Approximate values from a learned model for possibly hypothetical materials

With ML-r2SCAN meta-GGA, we obtain for the (103) Al3AgCa surface (No. 107) a γ_surf of 1.0 J/m^2.